Compound, Functional, Remark, p-type SBH [eV]
tetragonal MoSi2(110)/orthorhombic Mg2SiO4(100) Schottky contact, ML-r2SCAN+rVV10 with HSE06 band edges, this method failed a lab check, 3.82
cubic Fe(100)/tetragonal BaZrN2(001) Schottky contact, ML-r2SCAN+rVV10 with HSE06 band edges, this method failed a lab check, 1.87
hexagonal WB2(0001)/cubic Ca3BiN(110) Schottky contact, ML-r2SCAN+rVV10 with HSE06 band edges, this method failed a lab check, -0.26
tetragonal TiAl(101)/trigonal SrZn2P2(0001) Schottky contact, ML-r2SCAN+rVV10 with HSE06 band edges, this method failed a lab check, 0.93
AlB2-type ThNi2(10-11)/monoclinic Ga2O3(100) Schottky contact, ML-r2SCAN+rVV10 with HSE06 band edges, this method failed a lab check, 4.14
fcc Pt(111)/defect chalcopyrite ZnIn2Se4(100) Schottky contact, ML-r2SCAN+rVV10 with HSE06 band edges, this method failed a lab check, 0.90
orthorhombic Pd3Te2(010)/tetragonal AlGaAs2(100) [zincblende (110)] Schottky contact, ML-r2SCAN+rVV10 with HSE06 band edges, this method failed a lab check, 0.66
fcc Rh(110)/hexagonal MoTe2(0001) Schottky contact, ML-r2SCAN+rVV10 with HSE06 band edges, this method failed a lab check, 0.69
monoclinic Ni3Sn4(001)/cubic CsBr(110) Schottky contact, ML-r2SCAN+rVV10 with HSE06 band edges, this method failed a lab check, 3.19
trigonal Co2AlSi2(01-11)/rhombohedral AgInO2(01-12) Schottky contact, ML-r2SCAN+rVV10 with HSE06 band edges, this method failed a lab check, 1.74
bcc V(110)/tetragonal BaSrTi2O6(110) [perovskite (100)] Schottky contact, ML-r2SCAN+rVV10 with HSE06 band edges, this method failed a lab check, 3.13
I41/amd Mo2N(001) on Ibam SiSe2(110), ML-r2SCAN+rVV10 with HSE06 band edges, this method failed a lab check, 2.09